Machine-learning estimates for materials that may not exist (not simulated directly):

[ML-r2SCAN] PdGa/AlN(10-10) contact: interface energy per unit area = 2.13 J/m2
[ML-HSE06 + spin-orbit coupling] junction between InAs1−xSbx (x = 0.25) and GaP1−xSbx (x = 0.75), strained to GaSb (001) (remark: this method failed a lab check): conduction band step from InAs0.75Sb0.25 to GaP0.25Sb0.75 = 0.62 eV
[ML-r2SCAN] Ag3Sn/BAs(001) contact: interface energy per unit area = 0.67 J/m2
[ML-r2SCAN+rVV10 with HSE06 band edges] hexagonal Tm(0001) on an orthorhombic BaSi2O5(100) substrate (remark: this method failed a lab check; 4f levels left out): φBn = 0.72 eV
[ML-HSE06] strontium bismuth tantalum oxide Sr2BiTaO6 (P4mm, No. 99): predicted band gap Eg = 2.73 eV
[ML-r2SCAN] Ca3MgZr4Fe8O24 (P2_1/c, No. 14): high-frequency relative permittivity = 5.33
[ML-PBEsol] titanium aluminum nitride Ti3AlN (Pm-3m, No. 221), (221) surface plane: WF = 3.92 eV
[ML-r2SCAN on a learned potential's paths] SrO (Fm-3m), Sr migration by the vacancy mechanism, charge: 2, path: the easiest: activation energy for migration = 1.79 eV
[ML-HSE06] SrHfSiO5 (C2/c) (remark: without LO-TO splitting): highest optical phonon frequency at Γ = 991 1/cm
[an ML model of the study of adsorption in HSE06+D4 (starting from r2SCAN's structures)] barium scandium selenide Ba2Sc2Se5 (Pnna, No. 52), (012) surface plane: O adsorption energy (HSE06+D4) = 0.47 eV
[ML-RPBE] samarium zirconium germanide SmZrGe (I4/mmm, No. 139), (001) surface plane: hydrogen adsorption energy calculated with the RPBE functional = -0.15 eV
[ML-r2SCAN] Ag-Al compound Ag7Al2 (P-3m1, No. 164), neutral Ag monovacancy (V_Ag), Ag-rich chemical potentials: formation enthalpy = 0.43 eV